A fitted model's guesses for known or invented materials:

F-43m InP(110) on Fd-3m Ge(100) by ML-r²SCAN+rVV10 with HSE06 band edges → valence-band offset (film minus the substrate) -0.97 eV
Nd2O3 (0001) (P-3m1)/Zn2SiO4 (12-3-1) (R-3) interface, fit 2 by ML-r²SCAN+rVV10 with HSE06 band edges (remark: 4f levels left out) → valence-band offset (film minus the substrate) 0.89 eV
AlAs (100) (F-43m)/CdCl2 (0001) (R-3m) interface by ML-r²SCAN+rVV10 with HSE06 band edges → valence-band offset (film minus the substrate) 3.90 eV
InGaP2 (112) (P-4m2) [zincblende (110)]/CaTiO3 (010) (Pnma) interface by ML-r²SCAN+rVV10 with HSE06 band edges → valence-band offset (film minus the substrate) 2.70 eV
PrCuS2 (001) (P21/c)/CuInSe2 (110) (I-42d) interface by ML-r²SCAN+rVV10 with HSE06 band edges (remark: 4f levels left out) → valence-band offset (film minus the substrate) -0.37 eV
Fddd Sc2Se3(001) on I-42d CdSnP2(101) by ML-r²SCAN+rVV10 with HSE06 band edges → valence-band offset (film minus the substrate) -0.18 eV
TiO2 (110) (P42/mnm)/Cu2S (101) (P43212) interface by ML-r²SCAN+rVV10 with HSE06 band edges → valence-band offset (film minus the substrate) -2.37 eV
MoSe2 (0001) (P63/mmc)/Ba3Nb2O8 (0001) (R-3m) interface by ML-r²SCAN+rVV10 with HSE06 band edges → valence-band offset (film minus the substrate) 0.58 eV
P63/m LaBr3(11-20) on P63mc CdSe(10-10) by ML-r²SCAN+rVV10 with HSE06 band edges → valence-band offset (film minus the substrate) -1.64 eV
SrF2 (110) (Fm-3m)/KCuO2 (110) (Cmcm) interface, fit 3 by ML-r²SCAN+rVV10 with HSE06 band edges → valence-band offset (film minus the substrate) -3.09 eV
Pnma SrY2O4(100) on Pnma La2TiO5(001) by ML-r²SCAN+rVV10 with HSE06 band edges → valence-band offset (film minus the substrate) 0.39 eV
IrP3 (110) (Im-3)/Ca3SiO (001) (Pnma) interface by ML-r²SCAN+rVV10 with HSE06 band edges → valence-band offset (film minus the substrate) 0.20 eV
BiOCl (001) (P4/nmm)/CsF (100) (Fm-3m) interface by ML-r²SCAN+rVV10 with HSE06 band edges → valence-band offset (film minus the substrate) -1.20 eV
RbAlF4 (001) (P4/mbm)/ZnO (10-10) (P63mc) interface by ML-r²SCAN+rVV10 with HSE06 band edges → valence-band offset (film minus the substrate) -1.29 eV
P4/nmm NaMgAs(001) on Fddd Ag2SeO4(011) by ML-r²SCAN+rVV10 with HSE06 band edges → valence-band offset (film minus the substrate) 1.66 eV
WO3 (001) (P4/nmm)/SnSb2Te4 (0001) (R-3m) interface, fit 2 by ML-r²SCAN+rVV10 with HSE06 band edges → valence-band offset (film minus the substrate) -2.39 eV